Output of a DFT surrogate for real and hypothetical materials:

ML-r2SCAN+rVV10 run on 4H SiC(11-20) on Im-3m W(100) (remark: this method failed a lab check) finished: work per unit area to separate the interface into two free surfaces = 4.98 J/m²
ML-r2SCAN meta-GGA run on La3RhO6 (P21/m), neutral rhodium vacancy, Rh-rich limit finished: defect formation enthalpy ΔHf = 1.63 eV
ML-r2SCAN with HSE06 band edges run on LaIr2 deposited on germanium(100) (remark: this method failed a lab check) finished: φBn = 0.40 eV
ML-r2SCAN meta-GGA run on La3SbN2 (101) (P21/m) finished: surface energy σ = 0.66 J/m²
ML-r2SCAN meta-GGA run on RbMo6S7 (R-3) finished: Drude plasma frequency = 1.16 eV
ML-HSE06 hybrid DFT run on ordered In0.5Al0.5N (Pmc21), oxygen substituting for nitrogen (remark: further charges may be stable) finished: (1+/0) CTL above the VBM = 2.51 eV
ML-r2SCAN meta-GGA run on InIrAl (100) (Immm) finished: surface energy σ = 1.24 J/m²
ML-r2SCAN+rVV10 run on RbLa3Sb2Te3 (11-21) (P3m1) finished: surface energy σ = 0.58 J/m²
ML-r2SCAN+rVV10 run on Cmce BaSiN2(010) on P3221 SiO2(01-11) (remark: this method failed a lab check) finished: work per unit area to separate the interface into two free surfaces = 0.95 J/m²
ML-r2SCAN meta-GGA run on BaMgAl4O8 (Imm2) finished: effective hole mass = 5.8 m0
ML-r2SCAN meta-GGA run on Be in Ni at 700 K finished: Gibbs free energy of grain boundary segregation = -0.38 eV
ML-r2SCAN meta-GGA run on CsSn2(VO4)3 (R-3c) finished: compression modulus = 85 GPa